Estimates from a network trained on simulations for known or invented materials (not calculations).

ML-r²SCAN predicts that Ca₄Ta₂Ag₃ (C2/m, monoclinic) has a width of the photon-energy range with hyperbolic dispersion of 0.000 eV. ML-r²SCAN gives TbCd (Pm-3m, cubic) an elastic modulus c11 of 75 GPa. ML-r²SCAN predicts that the neutral O vacancy in LiScTiO₄ (P4₁22, tetragonal) has a total magnetic moment change ΔM upon vacancy formation of 0.003 μ_B. ML-r²SCAN predicts that Y₃Pd₈In (R3m, rhombohedral) has an rms Fermi velocity ⟨v_F²⟩^(1/2) of 3.24 ×10⁵ m/s.